Estimates, from a fitted model

# ML-estimated volume per atom [Å³ per atom]; ML-estimated bulk modulus [gigapascals]
MnC4Te3SiH16N4 is 12.85 13.8
Ba3Ga2Si3Hg3S15 is 24.1 43.1
Nd2Zn5In is 20.5 70
TaRe3 is 15.49 320
Sc7BBr12 is 25.8 31.1
TlLaSe2 is 31.3 35.7
Ba2BrF3 is 21.7 50.1
Sr3LaCoReSO12 is 13.59 96
NaCdP3O9 (#19) is 12.74 54
GeCoSe3 is 21.9 35.3
Na2NiH2C4P4O is 16.73 19.2
Ba9Si2B6O22 is 14.86 74
Y3CuSiTa7 is 20.0 128
CsK8Mn2NbN6 is 21.8 36.8
Er2As2Cl2O5 is 17.22 61
Na3As2H10CBr2O11 is 12.15 24.3